Approximate values from a learned model for known or invented materials (not calculations):

crystal	symmetry	functional	result
CrNiC	P21/m	ML-r2SCAN meta-GGA	estimated VBM–CBM gap 0.00 eV
Y2Zr3Cl4	C2/m	ML-r2SCAN meta-GGA	resistivity ρ at 300 K 132 μΩ cm